# Values estimated by a neural network

CaPt<sub>7</sub>Cu<sub>24</sub> in R-3m by ML-r2SCAN → states at Fermi level 0.325 per eV per atom
Co<sub>12</sub>GeAsPt<sub>2</sub> in P-6m2 by ML-r2SCAN → states at Fermi level 0.74 per eV per atom
Si<sub>7</sub>OsW<sub>2</sub> in Im-3m by ML-r2SCAN → states at Fermi level 0.162 per eV per atom
MgZn17Hf in R3m by ML-r2SCAN → states at Fermi level 0.231 per eV per atom
LaZr2Sn in P4/mmm by ML-r2SCAN → states at Fermi level 0.85 per eV per atom
Na<sub>3</sub>CrTi<sub>2</sub>S<sub>6</sub> in P-4 by ML-r2SCAN → states at Fermi level 0.254 per eV per atom
ScNi<sub>2</sub>RuC in P4/mmm by ML-r2SCAN → states at Fermi level 0.482 per eV per atom
ordered Hf<sub>0.25</sub>Zr<sub>0.75</sub>Co in Pmmm by ML-r2SCAN → states at Fermi level 0.494 per eV per atom
V<sub>2</sub>FeSn<sub>6</sub> in P3 by ML-r2SCAN+rVV10 → states at Fermi level 0.440 per eV per atom
Sc2Pt5Sn in Cm by ML-r2SCAN → states at Fermi level 0.327 per eV per atom
La<sub>2</sub>Bi<sub>4</sub>Ge<sub>3</sub>V in P-4m2 by ML-r2SCAN → states at Fermi level 0.393 per eV per atom
CoRhSn in F-43m by ML-r2SCAN → states at Fermi level 0.68 per eV per atom